formula  space group  case  method  remark  result
FrCeCuS3  Cmcm  -  ML-DFT-r2SCAN  -  mean κ_lat at 300 K with no phonon–isotope scattering (r2SCAN phonon BTE) 2.03 W/mK
SrSb4O11  Pmna, #53  -  ML-DFT-HSE06  -  electronic dielectric constant 3.49
K2CoCr4O14·2H2O  P-1, #2  -  ML-DFT-HSE06  -  estimated band gap 3.04 eV
InZr5Se8  C2/m, #12  -  ML-DFT-r2SCAN  -  estimated band gap 0.00 eV
PtTl/a-HfO2 gate stack  -  -  ML-DFT-r2SCAN  a learned potential made the glass; this method failed a lab check  effective metal work function 4.22 eV
amorphous Pb64Ti22Si14 oxide  -  -  ML-DFT-r2SCAN  a learned potential made the glass  DC dielectric constant 19.9
La4Rh3Ir  Pmm2  -  ML-DFT-r2SCAN  -  K0 83 GPa
Ru (0001)/1L Sb2Te3 contact  -  -  ML-r2SCAN+rVV10 with HSE06 band edges  this method failed a lab check  barrier height ΦBn -0.26 eV
Na3SbS3  P21/c  -  ML-DFT-r2SCAN  -  optical dielectric constant calculated with r2SCAN 4.40
Ca6Be3SnPt2O15  Cm, #8  -  ML-DFT-r2SCAN  -  electronic dielectric constant 4.18
a-La12As27Se61  -  -  ML-r2SCAN+rVV10  a learned potential made the glass  mass density 4.83 g/cc
CoAl(110) on Ti2N(110) (anti-rutile structure)  -  -  ML-r2SCAN+rVV10  this method failed a lab check  interface separation energy 3.21 J/m^2
La4RhBr5  C2/m, #12  -  ML-r2SCAN+rVV10  -  K0 23.5 GPa
RhBr2I  Fddd, #70  -  ML-r2SCAN+rVV10  -  electron effective mass m* 1.39 m₀
Ba5O8  C2, #5  -  ML-r2SCAN+U  -  electron effective mass m* 1.03 m₀
amorphous 47B2O3·50.7SiO2·2.2Y2O3  -  -  ML-r2SCAN+rVV10  a learned potential made the glass  mass density 2.10 g/cc
CaTa4N6  Cmcm, #63  -  ML-DFT-r2SCAN  -  modulus of rigidity 152 GPa
AgAlSe2 (101)/MgAl2Se4 (0001) stack  -  -  ML-r2SCAN+rVV10 with HSE06 band edges  -  valence band offset ΔEv (positive if lower in the substrate) -0.53 eV
Sc3As2S  Immm  (103) surface  ML-DFT-PBEsol  -  work function Φ 3.55 eV
(010)-oriented Al3SnCN3 surface  Pm, #6  -  ML-DFT-r2SCAN  -  ionization energy 5.11 eV
aluminium  P6_3/mmc, #194  W at infinite dilution  ML-DFT-r2SCAN  -  solution energy E_sol (elemental solute reference) 0.09 eV
β-Al0.75In0.5Ga0.75O3/β-Al0.25Ga1.75O3 on β-Al0.75Ga1.25O3(−201)  -  -  an ML model of a dielectric-dependent hybrid + spin-orbit coupling  this method failed a lab check  conduction band offset ΔEc (positive if lower in the first layer) 0.07 eV
ZnGeSbP  I2_12_12_1, #24  -  ML-r2SCAN+rVV10, without spin-orbit coupling, averaged at 300 K, over all directions  -  mean hole effective mass mh* 0.258 m₀
K3Ca2PuO6  C2/m  (10-1) surface, from the bulk band edges  ML-DFT-r2SCAN  -  ionization energy 3.33 eV